Estimated by a model fitted to DFT

B-type pentoxide-structured Nb2O5(110)/Tl(0001) interface by ML-predicted r2SCAN+rVV10 (remark: this method failed a lab check: a work of adhesion's change between two substrates) -> work of separation 0.63 J/m²
film of cubic Cu15Si4(100) on cubic RhSi(100) by ML-predicted r2SCAN+rVV10 -> work of separation 2.85 J/m²
Fm-3m DyH2(111) on Pm-3n Cr3Si(111) by ML-predicted r2SCAN+rVV10 -> work of separation 3.1 J/m²
Pnma SrCaGe(001) on P21/m Y2S3(10-1) by ML-predicted r2SCAN+rVV10 -> work of separation 0.87 J/m²
P4mm PbTiO3(100) on C2/m BiS2(10-1) by ML-predicted r2SCAN+rVV10 -> work of separation 0.86 J/m²
R-3m MgCN2(01-12) on P63mc AlN(11-20) by ML-predicted r2SCAN+rVV10 -> work of separation 0.7 J/m²
film of orthorhombic YGe(010) on rhombohedral YOF(0001) by ML-predicted r2SCAN+rVV10 (remark: this method failed a lab check: work of separation) -> work of separation 0.75 J/m²
film of hexagonal AlTi4N3(0001) on cubic AlSb(111)B by ML-predicted r2SCAN+rVV10 (remark: this method failed a lab check: work of separation) -> work of separation 3.38 J/m²
film of cubic TbZn(111) on trigonal CaCd2P2(0001) by ML-predicted r2SCAN+rVV10 (remark: this method failed a lab check: work of separation) -> work of separation 1.84 J/m²
film of cubic Ca(100) on cubic K3OI(100) by ML-predicted r2SCAN+rVV10 (remark: this method failed a lab check: work of separation) -> work of separation 0.84 J/m²
Bi(0001) on WO2(100) (tugarinovite structure) by ML-predicted r2SCAN+rVV10 (remark: this method has passed no lab check, and failed one on pairs that react) -> work of separation 0.67 J/m²
P6/mmm YSi2(11-20) on 4H SiC(11-20) by ML-predicted r2SCAN+rVV10 (remark: this method failed a lab check: work of separation) -> work of separation 2.04 J/m²
film of hexagonal SrPd5(0001) on cubic CoSi(111) by ML-predicted r2SCAN+rVV10 -> work of separation 3.92 J/m²
Al(001) on MgWO4(010) (wolframite structure) by ML-predicted r2SCAN+rVV10 (remark: this method failed a lab check: a work of adhesion's change between two substrates) -> work of separation 0.7 J/m²
film of hexagonal ScB2(11-20) on cubic LuRh2(111) by ML-predicted r2SCAN+rVV10 -> work of separation 4.29 J/m²
film of orthorhombic AlO2H(100) on tetragonal BaHCl(001) by ML-predicted r2SCAN+rVV10 -> work of separation 0.54 J/m²
R-3m As(0001) on Cmc21 WP2(010) by ML-predicted r2SCAN+rVV10 -> work of separation 0.44 J/m²
film of cubic LaSb(100) on cubic GdSb(100) by ML-predicted r2SCAN+rVV10 -> work of separation 1.34 J/m²
Bi(0001) on NbSi2(0001) (C40 structure) by ML-predicted r2SCAN+rVV10 (remark: this method has passed no lab check, and failed one on pairs that react) -> work of separation 1.29 J/m²
ilmenite-structured ZnTiO3(0001)/Pb(111) interface by ML-predicted r2SCAN+rVV10 (remark: this method failed a lab check: a work of adhesion's change between two substrates) -> work of separation 0.66 J/m²
film of rhombohedral CaCN2(01-12) on tetragonal Cu2ZnGeS4(001) by ML-predicted r2SCAN+rVV10 -> work of separation 0.62 J/m²
film of monoclinic TaAs2(10-1) on rhombohedral Ti5Al2C3(0001) by ML-predicted r2SCAN+rVV10 -> work of separation 3.38 J/m²
film of cubic Pt(111) on hexagonal TaS2(0001) by ML-predicted r2SCAN+rVV10 -> work of separation 1.55 J/m²
film of cubic TbMg(100) on cubic HfIr3(100) by ML-predicted r2SCAN+rVV10 -> work of separation 4.94 J/m²